Rough figures, taken from calculations and perturbed at random

We ran approximate HSE06 on a nearest-neighbor O(As)–Be(Ga) pair in GaAs (gallium arsenide) (remark: the host may rearrange around Be_Ga–O_As(-2)) and found that its (0/-2) thermodynamic transition level above the valence band edge is 1.3 eV. We ran approximate HSE06 on a nearest-neighbor N(O)–N(O) pair in cubic scandia and found that its association energy (energy cost of separating the pair) for N(O)⁰ + N(O)⁺² -> (N(O)–N(O))⁺² is 3.66 eV. We ran approximate HSE06 on a nearest-neighbor W(Hf)–F(O) pair in HfZrO₄ (HZO) (Pc) (ordered mixed crystal) and found that its association energy (energy cost of separating the pair) for F(O)⁺¹ + W(Hf)⁺² -> (F(O)–W(Hf))⁺³ is -0.08 eV. We ran approximate r²SCAN on O-vacancy-assisted migration of O-site S in monoclinic hafnia (P2₁/c) (net charge 0) and found that its migration barrier in the (1 0 0) plane is 2.88 eV. When Na hopping between interstitial positions in CdTe (cadmium telluride) (singly positive) is calculated with approximate HSE06, the 3D migration barrier is 0.4 eV. We ran approximate HSE06 on a nearest-neighbor Hᵢ–Vac(O) pair in InGaZnO₄ (IGZO) (P2/m) (ordered mixed crystal) (remark: v_O–H_i(+3) may not be converged) and found that its (+3/+1) thermodynamic transition level below the conduction band edge is 1.13 eV. We ran approximate HSE06 on interstitial H next to interstitial O in bixbyite In2O3 (Ia-3) and found that its (+1/-1) thermodynamic transition level below the conduction band edge is 1.13 eV. When a nearest-neighbor Y(Ti)–Y(Ti) pair in anatase (titanium dioxide) is calculated with approximate HSE06 (remark: the host may rearrange around Y_Ti–Y_Ti(+2); the host may rearrange around Y_Ti(+1)), the association energy (energy cost of separating the pair) for Y(Ti)⁺¹ + Y(Ti)⁺¹ -> (Y(Ti)–Y(Ti))⁺² is -0.02 eV. When a nearest-neighbor C(Ga)–C(Ga) pair in GaN (gallium nitride) is calculated with approximate HSE06, the association energy (energy cost of separating the pair) for p-type limit, EF = Ev is 0.94 eV. We ran approximate HSE06 on a nearest-neighbor Vac(O)–Vac(O) pair in cubic yttria and found that its association energy (energy cost of separating the pair) for neutral defects is 0.3 eV. We ran approximate HSE06 on a nearest-neighbor Ta(Zr)–Al(Zr) pair in monoclinic zirconium dioxide (P2₁/c) (remark: at or just beyond a band edge in HSE06) and found that its (-1/-2) thermodynamic transition level above the valence band edge is 5.26 eV. When a nearest-neighbor Cl(S)–Cl(S) pair in 2H-tungsten disulfide is calculated with approximate HSE06, the association energy (energy cost of separating the pair) for Cl(S)⁰ + Cl(S)⁺¹ -> (Cl(S)–Cl(S))⁺¹ is 0.41 eV. We ran approximate HSE06 on a nearest-neighbor Vac(B)–Be(B) pair in c-boron arsenide and found that its association energy (energy cost of separating the pair) for Be(B)⁻¹ + Vac(B)⁰ -> (Be(B)–Vac(B))⁻¹ is 0.22 eV. When Ge-vacancy-assisted migration of Ge-site Zr in rutile germania (P4₂/mnm) (net charge -4) is calculated with approximate r²SCAN, the migration energy along [1 1 0] is 3.26 eV. We ran approximate r²SCAN on Cr hopping between interstitial positions in GaP (gallium phosphide) (singly positive, unpaired electrons: 5) and found that its 3D migration barrier is 0.4 eV. We ran approximate HSE06 on In migration by the vacancy mechanism in AlAs (F-43m) (zinc-blende, on Al's site, paired with a vacancy of Al, charge -3) and found that its 3D migration barrier is 2.2 eV. We ran approximate HSE06 on a nearest-neighbor C(O)–Al(Si) pair in α-quartz silica (remark: Al_Si–C_O(+3) may not be converged) and found that its (+3/+1) thermodynamic transition level below the conduction band edge is 5.24 eV. When a nearest-neighbor Niᵢ–N(Si) pair in Si (silicon) is calculated with approximate HSE06 (remark: the host may rearrange around N_Si–Ni_i(-1)), the association energy (energy cost of separating the pair) for EF = Ev + Eg/2 is 0.6 eV. We ran approximate HSE06 on a nearest-neighbor Zr(Al)–B(Al) pair in AlN (aluminum nitride) (remark: some electrons of B_Al–Zr_Al(-2) may be the host's own) and found that its (-1/-2) thermodynamic transition level above the valence band edge is 6.23 eV. When Sn migration by the interstitial mechanism in SiC (F-43m) (3C, charge +2) is calculated with approximate r²SCAN (remark: The final single points moved r2SCAN's barrier by +0.29 eV, so it depends on the k-points, or on which electronic state a run finds; In r2SCAN another form that isn't compact lies up to 0.3 eV below the one that the barrier counts from; At the lowest form or the saddle a carrier is only weakly bound, and spreads over much of the supercell; At the highest saddle the closed shell isn't the lowest electronic state), the 3D migration barrier is 3.72 eV. When Vac(W) in 2H-tungsten diselenide (P6₃/mmc) is calculated with approximate HSE06, the (-2/-3) thermodynamic transition level below the conduction band edge is 0.33 eV. We ran approximate HSE06 on a nearest-neighbor In(Zn)–Cl(O) pair in ZnO (zinc oxide) and found that its association energy (energy cost of separating the pair) for neutral defects is -1.25 eV. We ran approximate r²SCAN on Pt-vacancy-assisted migration of Pt-site Nb in Pt (platinum) (remark: The lowest form has the vacancy as far from the guest as the definition allows, so they may repel, and be kept together only by the definition) and found that its 3D migration barrier is 2.62 eV. We ran approximate HSE06 on a nearest-neighbor Vac(Ga)–Ca(Ga) pair in monoclinic gallium(III) oxide (remark: Ca_Ga–v_Ga(0) can rearrange into a lower defect; Ca_Ga–v_Ga can rearrange into a lower defect; v_Ga(+1) can rearrange into a lower defect; the host may rearrange around v_Ga(+1); v_Ga can rearrange into a lower defect) and found that its association energy (energy cost of separating the pair) for Ca(Ga)⁻¹ + Vac(Ga)⁺¹ -> (Ca(Ga)–Vac(Ga))⁰ is 1.44 eV.